Surrogate-model predictions

## hafnium zirconate (HfZrO4) (Pc), complex of a Zn dopant on a Zr site and a Si dopant on a Zr site, chemically ordered alloy
ML-estimated hybrid DFT (HSE06) results
binding energy (positive if they attract) (Si_Zr(+1) + Zn_Zr(0) → Si_Zr–Zn_Zr(+1)): 0.91 eV

## beta-Ga2O3 (C2/m), C on O's site next to N on O's site
ML-predicted hybrid DFT (HSE06) results
binding energy (positive if they attract) (C_O(+3) + N_O(0) → C_O–N_O(+3)): 3.25 eV

## magnesia (MgO) (Fm-3m), complex of a vanadium interstitial defect and a Ga dopant on a Mg site
surrogate hybrid DFT (HSE06) results
remark: shallow levels aren't counted
transition level above valence band (0/-1): 6.05 eV

## diamond cubic Si (Fd-3m), interstitial Co next to interstitial Mn
estimated hybrid DFT (HSE06) results
binding energy (positive if they attract) (Co_i(0) + Mn_i(0) → Co_i–Mn_i(0)): 0.75 eV

## rutile titania (P4_2/mnm), complex of a Sn dopant on a Ti site and a Mg dopant on a Ti site
ML-hybrid DFT (HSE06) results
binding energy (positive if they attract) (Fermi level at the host's own trapped hole's level): 0.07 eV

## hexagonal lanthanum(III) oxide, complex of a Cd dopant on a La site and a C dopant on a La site
ML-estimated hybrid DFT (HSE06) results
remark: shallow levels aren't counted
transition level above valence band (0/-4): 4.13 eV

## zinc blende gallium(III) antimonide (F-43m), Hf_i migration, +2 charge state
surrogate hybrid DFT (HSE06) results
migration barrier: 1.65 eV

## indium gallium zinc oxide (InGaZnO4) (P2/m), complex of a Sc dopant on a Zn site and a N dopant on an O site, chemically ordered alloy
surrogate hybrid DFT (HSE06) results
remark: shallow levels aren't counted
transition level above valence band (+1/0): 1.39 eV

## 2H-tungsten(IV) selenide, complex of a C interstitial defect and a Ta dopant on a W site
estimated hybrid DFT (HSE06) results
remark: shallow levels aren't counted
transition level above valence band (0/-1): 1.41 eV

## diamond-cubic germanium, complex of an O interstitial defect and a Be interstitial defect
ML-predicted hybrid DFT (HSE06) results
binding energy (positive if they attract) (Fermi level at mid-gap): 0.65 eV

## monoclinic hafnium dioxide, complex of a P dopant on an O site and a N dopant on an O site
ML-predicted hybrid DFT (HSE06) results
remark: shallow levels aren't counted
transition level above valence band (+4/+2): 2.24 eV

## tetragonal stannous oxide (P4/nmm), Mo_i migration, +2 charge state
ML-estimated DFT (r2SCAN) results
migration barrier: 1.07 eV